{"formula": "orthorhombic Y2Lu3Si4", "sg": "Pnma", "xc": "ML-LDA", "estimated bandgap energy [eV]": 0.0}
{"formula": "a-Si16Se16S68", "xc": "an ML model of a learned potential", "mass density ρ_m [g/cm3]": 2.1}
{"formula": "monoclinic Cs2Cu2PAuSe6", "sg": "P2_1", "xc": "ML-r²SCAN+rVV10", "average electron effective mass [m_e]": 0.7}
{"formula": "orthorhombic sodium aluminum bromide (NaAlBr4)", "sg": "Pnna", "xc": "ML-r²SCAN+rVV10", "average electron effective mass [m_e]": 0.4}
{"formula": "monoclinic Li3Ca2La3Ga4", "sg": "C2/m", "xc": "ML-r2SCAN", "E_f [eV per atom]": -0.4}
{"formula": "tetragonal SrY2H4O2", "sg": "I4/mmm", "case": "Sr_H defect", "xc": "ML-DD-RSH-CAM", "remark": "further charges may be stable", "charge-state transition level (0/1−) referenced to the VBM [eV]": 2.6}
{"formula": "tetragonal Sc5Cu4Au", "sg": "P4/mmm", "xc": "ML-r²SCAN, quasi-harmonic to first order", "r2SCAN-calculated average linear thermal expansivity at room temperature [×10⁻⁶ K⁻¹]": 13}
{"formula": "tetragonal germanium ditelluride (GeTe2)", "sg": "P4_12_12", "xc": "ML-r2SCAN", "ε(0)": 15}
{"formula": "amorphous Fe37B49Nb14", "xc": "ML-r2SCAN", "remark": "a learned potential made the glass", "energy of formation [eV per atom]": -0.1}
{"formula": "Zr3SiC2", "sg": "P63/mmc", "case": "Zr migration by the interstitial mechanism, path: the easiest", "xc": "ML-r²SCAN on a learned potential's paths", "activation barrier for hopping [eV]": 1.4}
{"formula": "trigonal Pb2CoI6", "sg": "P-31m", "xc": "ML-r²SCAN+U+rVV10", "effective mass (holes) [m_e]": 1.2}
{"formula": "monoclinic LaSbTe3", "sg": "P2_1/c", "xc": "ML-r²SCANh", "ε(0)": 27}
{"formula": "tetragonal Zn5Al2Te8", "sg": "I-4m2", "case": "V_Te⁰ defect, Te-rich", "xc": "ML-r²SCAN+rVV10", "E_form [eV]": 2.9}
{"formula": "RbGdCl4", "sg": "P2/c", "xc": "ML-r²SCAN+rVV10", "remark": "without LO-TO splitting", "ω_max(Γ) [cm-1]": 284}
{"formula": "monolayer PtS2 on Ru(11-20)", "xc": "ML-r²SCAN+rVV10", "rigid work of separation [J/m^2]": 4.7}
{"formula": "monoclinic ZnGeSbP", "sg": "Cc", "xc": "ML-r2SCAN", "average electron effective mass [m_e]": 0.21}
{"formula": "LiSnF3", "sg": "R3m", "xc": "ML-r²SCAN+rVV10", "B_0 [GPa]": 35}
{"formula": "TiPdGe in contact with AlGaN2 (10-10)", "xc": "ML-r2SCAN", "specific interface energy γ_i [J/m^2]": 0.7}
{"formula": "tetragonal Hf2BeV3BiSb3Pt4", "sg": "P-4m2", "xc": "ML-r2SCAN", "E_f [eV per atom]": -0.7}
{"formula": "a-Al0.39Si0.34Y0.2Ti0.07O1.556N0.099", "xc": "an ML model of a learned potential", "mass density ρ_m [g/cm3]": 3.3}
{"formula": "monoclinic ScHO", "sg": "P2_1/c", "xc": "ML-r2SCAN", "direction-averaged coefficient of linear thermal expansion (CLTE) at room temperature [×10⁻⁶ K⁻¹]": 9}
{"formula": "Ge solute in W at 750 K", "xc": "ML-r2SCAN", "grain-boundary segregation free energy ΔG_seg [eV]": -1.5}
{"formula": "tetragonal YCu2Si2", "sg": "I4/mmm", "xc": "ML-PBEsol", "G [GPa]": 80}
{"formula": "trigonal MgBe2N2 (10-11) on cubic InP (110)", "xc": "ML-r²SCAN+rVV10", "remark": "this method failed a lab check", "W_sep [J/m^2]": 0.4}
{"formula": "a-Ga39Sn5Ge32S24", "xc": "ML-r²SCAN+rVV10", "remark": "a learned potential made the glass", "material density [g/cm3]": 4.7}
{"formula": "trigonal Na3Zr3VSn3O16", "sg": "P3_121", "case": "O_i defect", "xc": "ML-r²SCAN with HSE06 band edges", "remark": "further charges may be stable", "charge-state transition level (0/1−) referenced to the VBM [eV]": 2.4}
{"formula": "P63/mmc Mg(0001) on R-3m RbLaSe2(10-14)", "xc": "ML-r²SCAN+rVV10", "remark": "this method failed a lab check", "W_sep [J/m^2]": 0.5}
{"formula": "Rb2SrCePdCl14", "sg": "R-3m", "xc": "ML-HSE06", "estimated bandgap energy [eV]": 1.2}
{"formula": "Cd (0001)/NaCl (110) (rock salt structure) interface", "xc": "ML-r²SCAN+rVV10 with HSE06 band edges", "electron Schottky barrier [eV]": 2.7}
{"formula": "tetragonal HfRh4In3", "sg": "P4/mmm", "xc": "ML-r²SCAN+rVV10", "E_f [eV per atom]": -0.7}
{"formula": "ZrAl7In7S23", "sg": "P-1", "case": "at 300 K", "xc": "ML-r2SCAN", "isotopically pure lattice thermal conductivity [W m⁻¹ K⁻¹]": 1.8}
{"formula": "amorphous Ga53Sn47 oxide", "xc": "ML-r²SCAN+rVV10", "remark": "a learned potential made the glass", "Young's modulus E [GPa]": 130}